Estimates, from a fitted model

Ba3Ge1.18Bi1.82Se8 / ML-estimated band-gap energy / 1.29 electron-volts